These calculated values have been blurred a little, so none is exact

{"compound": "α-Al2O3", "system": "F(O)–Hf(Al) center", "method": "approximate HSE06", "transition level above valence band (-1/-2) [eV]": 7.43}